Predictions of a model fitted to DFT for known or invented materials (not simulated directly).

Crystal & Space group & Case & Method & Remark & Result \\
\hline
Ti (0001) on Ba$_{3}$SiO$_{5}$ (001) & - & - & ML-r2SCAN+rVV10 with HSE06 band edges & this method failed a lab check & electron barrier height 1.93 eV \\
tetragonal ScTaIr2BiSb & I-4 & - & ML-r2SCAN meta-GGA & - & predicted energy gap 0.88 eV \\
Zr4Ta4N11 & C2/m & (131) surface & ML-r2SCAN meta-GGA & - & ΔE_H* (r2SCAN) -0.43 eV \\
Ti$_{3}$C$_{4}$N$_{8}$ & P6$_{3}$/mmc & - & ML-r2SCAN meta-GGA & - & predicted energy gap 0.00 eV \\
Li$_{3}$PoF & Pm$\bar{3}$m & - & ML-HSE06 hybrid DFT & - & predicted energy gap 2.99 eV \\
V$_{4}$PdO$_{9}$ & P4/n & - & ML-r2SCAN+U+rVV10 & - & shear modulus 40.1 GPa \\
W2Co21B6 & Fm-3m & Co and W on each other's sites, charge: 0 & ML-r2SCAN meta-GGA & - & close anti-site pair energy 0.27 eV \\
Rh$_{4}$Tb$_{8}$La$_{15}$Sr$_{5}$ & P2/m & (001) surface & ML-DFT (PBEsol) & - & surface energy per unit area 0.57 J m⁻² \\
Cd$_{2}$Al$_{2}$Se$_{5}$ in bilayer form & - & - & ML-r2SCAN+rVV10 & this method failed a lab check & interfacial work of separation 0.258 J m⁻² \\
Al$_{5}$Ni$_{2}$Hf & I4/mmm & - & ML-r2SCAN meta-GGA & - & predicted energy gap 0.00 eV \\
GaBeSiP$_{3}$ & Pna2$_{1}$ & - & an ML model of a calculation of effective masses (r2SCAN on HSE06's structure, without spin-orbit coupling) & - & mean hole effective mass m$_{h}$* 0.50 m0 \\
non-crystalline Se$_{0.78}$Al$_{0.16}$In$_{0.06}$ & - & - & ML-r2SCAN meta-GGA & a learned potential made the glass & low-frequency dielectric constant 10.4 \\
amorphous Ge23Te64As13 & - & - & ML-r2SCAN+D3 & a learned potential made the glass & predicted energy gap excluding band tails 0.97 eV \\
amorphous Si61Ge39 oxide & - & - & ML-r2SCAN+rVV10 & a learned potential made the glass & modulus of elasticity in tension 58 GPa \\
ZnCdSe (Zn fraction 0.25)/AlAs interface, strained to InP (001) & - & - & ML-HSE06+SOC & this method failed a lab check & conduction-band offset (second layer minus the first layer) 0.69 eV \\
Sr$_{2}$SiS$_{4}$ & Pnma & - & ML-r2SCAN meta-GGA & - & electron band mass 0.93 m0 \\
CaCuSbSe3 & P2_1/m & at 300 K & ML-r2SCAN meta-GGA & - & lattice thermal conductivity without isotope scattering 0.88 W/mK \\
AuMg$_{3}$Sc$_{4}$ & P4/mmm & - & ML-r2SCAN meta-GGA & - & formation energy -0.25 eV/atom \\
Al$_{4}$RuGa & Pmma & - & ML-r2SCAN meta-GGA & - & shear modulus 65 GPa \\
InCdAgTeSe$_{2}$ & C222$_{1}$ & - & ML-r2SCAN meta-GGA & - & predicted energy gap 0.53 eV \\
PbTlCsBr$_{6}$ & P312 & - & ML-r2SCAN+rVV10 & - & electron band mass 1.45 m0 \\
Li2Ca4SiTeS2 & Cc & - & ML-r2SCAN meta-GGA & - & bulk modulus 43.4 GPa \\
AcLa$_{3}$B$_{4}$O$_{12}$ & R$\bar{3}$c & - & ML-HSE06 hybrid DFT & - & predicted energy gap 6.42 eV \\
Ta2BeFe & Fm-3m & (110) surface & ML-r2SCAN meta-GGA & - & work function 4.58 eV \\
InMg$_{2}$NaSe$_{4}$ & I$\bar{4}$2m & (001) surface, from the bulk band edges & ML-HSE06 hybrid DFT & - & E$_{vac}$ − E$_{VBM}$ 6.65 eV \\
FeCo2TiIr & P4/mmm & - & ML-r2SCAN meta-GGA & - & bulk modulus 206 GPa \\
TaCu$_{2}$O$_{4}$ & P$\bar{1}$ & $\mathrm{Ta_{i}}$ center, at the chemical potential limit most favorable to the defect & ML-r2SCAN with HSE06 band edges & further charges may be stable & formation energy with the Fermi level at midgap 6.10 eV \\
cubic NbN (100) on Bi$_{2}$Al$_{4}$O$_{9}$ (010) & - & - & ML-r2SCAN+rVV10 with HSE06 band edges & this method failed a lab check & electron barrier height 0.77 eV \\
P2/c InNbO4(010) on Pnnm InS(101) & - & - & ML-r2SCAN+rVV10 & this method failed a lab check & separation work 1.00 J m⁻² \\
Ca5CePd6 & Amm2 & (113) surface & ML-r2SCAN meta-GGA & - & surface energy per unit area 0.82 J m⁻² \\
Sn$_{2}$Sr$_{3}$Po$_{7}$ & P2$_{1}$/c & - & ML-r2SCAN+rVV10 & without LO-TO splitting & highest optical phonon frequency at Γ 169 cm⁻¹ \\
BaSb2Mo2O12 & P1 & - & ML-r2SCAN meta-GGA & - & electron band mass 2.9 m0 \\